Surrogate-model predictions for possibly hypothetical materials

1. ScRh/O-terminated diamond(100) contact: ML-r2SCAN specific interface energy γ_i -5.88 J/m²
2. MgEr on Si(111): ML-r2SCAN specific interface energy γ_i -0.52 J/m²
3. V3Ir/SiGe(110) contact: ML-r2SCAN specific interface energy γ_i 0.90 J/m²
4. HfH2/Ga2AsSb(110) contact: ML-r2SCAN specific interface energy γ_i 0.91 J/m²
5. Tl/4H-SiC(000-1) contact: ML-r2SCAN specific interface energy γ_i 2.22 J/m²
6. MoB/4H-SiC(0001) contact: ML-r2SCAN specific interface energy γ_i 2.42 J/m²
7. ErBi/ZnSe(001) contact: ML-r2SCAN specific interface energy γ_i -0.72 J/m²
8. LaOs2 on SiGe(110): ML-r2SCAN specific interface energy γ_i -0.89 J/m²
9. Sc5Si3/Si(100) contact, with segregated Al: ML-r2SCAN specific interface energy γ_i 0.75 J/m²
10. HfGa2/H-terminated diamond(100) contact: ML-r2SCAN specific interface energy γ_i 1.59 J/m²
11. WN/6H-SiC(000-1) contact: ML-r2SCAN specific interface energy γ_i -0.76 J/m²
12. ZrMo2 on GaSb(001): ML-r2SCAN specific interface energy γ_i 0.35 J/m²
13. Nb4N5/AlSb(001) contact: ML-r2SCAN specific interface energy γ_i 0.96 J/m²
14. Ca/Cd2SeTe(001) contact: ML-r2SCAN specific interface energy γ_i -4.37 J/m²
15. HfGa3/AlGaN2(0001) contact: ML-r2SCAN specific interface energy γ_i 0.84 J/m²
16. K on 6H-SiC(0001): ML-r2SCAN specific interface energy γ_i 2.22 J/m²
17. NiAs/O-terminated diamond(100) contact: ML-r2SCAN specific interface energy γ_i -0.81 J/m²
18. CaGe on F-terminated diamond(111): ML-r2SCAN specific interface energy γ_i -5.73 J/m²
19. TiH2 on GaAs(001): ML-r2SCAN specific interface energy γ_i 0.91 J/m²
20. La2Sn5/AlGaSb2(001) contact: ML-r2SCAN specific interface energy γ_i 0.00 J/m²
21. ErSi/β-Ga2O3(-201) contact: ML-r2SCAN specific interface energy γ_i -4.66 J/m²
22. ErGa2/BAs(110) contact: ML-r2SCAN specific interface energy γ_i 0.58 J/m²
23. Ru/Ga2AsP(001) contact: ML-r2SCAN specific interface energy γ_i 1.22 J/m²
24. MgIn/H-terminated diamond(100) contact: ML-r2SCAN specific interface energy γ_i 0.69 J/m²
25. Nb3Pt/GaN(10-10) contact: ML-r2SCAN specific interface energy γ_i 1.31 J/m²
26. Y2C/AlN(10-10) contact: ML-r2SCAN specific interface energy γ_i 1.07 J/m²
27. NiSb on Si(110), with segregated Sc: ML-r2SCAN specific interface energy γ_i 0.17 J/m²
28. MgCu2/3C-SiC(110) contact: ML-r2SCAN specific interface energy γ_i 2.16 J/m²
29. LuSi/BeTe(001) contact: ML-r2SCAN specific interface energy γ_i 0.07 J/m²
30. Al on O-terminated diamond(001): ML-r2SCAN specific interface energy γ_i -5.24 J/m²
31. CuSe2/Si(100) contact: ML-r2SCAN specific interface energy γ_i 0.02 J/m²
32. Mg/CdS(10-10) contact: ML-r2SCAN specific interface energy γ_i -1.60 J/m²